Surrogate-model predictions

{"compound": "ordered Hf0.5Zr0.5O2", "space_group": "Pc, #7", "system": "Fe(Hf)–Cu(i) complex, compositionally ordered alloy", "method": "ML-predicted HSE06", "binding energy (positive if they attract) (between neutral defects) [eV]": 4.65}
{"compound": "sinoite (Si2N2O)", "system": "Zn(Si)–V(N) complex", "method": "surrogate HSE06", "remark": "shallow levels aren't counted", "transition level above valence band (+1/0) [eV]": 1.08}
{"compound": "baddeleyite-type HfO2", "system": "W(Hf)–Li(i) complex", "method": "estimated HSE06", "remark": "shallow levels aren't counted", "transition level above valence band (+3/+2) [eV]": 2.63}
{"compound": "α-Al2O3", "system": "Li(Al)–Sc(Al) complex", "method": "estimated HSE06", "binding energy (positive if they attract) (Li_Al(+1) + Sc_Al(0) → Li_Al–Sc_Al(+1)) [eV]": 0.41}
{"compound": "diamond cubic Si", "system": "V(Si)–Co(i) complex", "method": "ML-estimated HSE06", "binding energy (positive if they attract) (between neutral defects) [eV]": 2.11}
{"compound": "4H-SiC", "space_group": "P6_3mc, #186", "system": "K(i)–Mn(i) complex", "method": "ML-HSE06", "remark": "shallow levels aren't counted", "transition level below conduction band (+3/+2) [eV]": 2.61}
{"compound": "α-quartz SiO2", "space_group": "P3221", "system": "Be on Si's site next to P on O's site", "method": "estimated HSE06", "binding energy (positive if they attract) (Be_Si(-2) + P_O(-1) → Be_Si–P_O(-3)) [eV]": -1.36}
{"compound": "h-BN", "system": "S(N)–W(B) complex", "method": "ML-predicted HSE06", "binding energy (positive if they attract) (between neutral defects) [eV]": 2.75}
{"compound": "wurtzite GaN", "system": "Re(Ga)–W(Ga) complex", "method": "ML-predicted HSE06", "binding energy (positive if they attract) (Fermi level at the conduction band's bottom) [eV]": 0.96}
{"compound": "monoclinic Ga2O3", "system": "Ge(Ga)–Zn(Ga) complex", "method": "ML-estimated HSE06", "remark": "shallow levels aren't counted", "transition level above valence band (+1/0) [eV]": 0.61}
{"compound": "zinc-blende InP", "system": "Ba(In)–Si(In) complex", "method": "ML-HSE06", "remark": "shallow levels aren't counted", "transition level above valence band (+1/0) [eV]": 0.16}
{"compound": "bixbyite In2O3", "space_group": "Ia-3, #206", "system": "Nb(In)–Li(i) complex", "method": "surrogate HSE06", "binding energy (positive if they attract) (Fermi level at mid-gap) [eV]": -0.61}